Values estimated by a neural network for known or invented materials (not calculations).

ErSi on Ge(111) | ML-r2SCAN | interface energy: 0.16 J/m²
Mo host with Ba solute at T = 700 K | ML-r2SCAN | free energy of segregation to grain boundaries: -2.53 eV
PtIn2 contact on silicon(001), with Sr segregation | ML-r2SCAN with HSE06 band edges (remark: this method failed a lab check) | electron barrier: 0.57 eV
double perovskite Sr2LuSbO6 (P21/c) | ML-r2SCAN (remark: without LO-TO splitting) | highest zone-center phonon frequency: 751 cm-1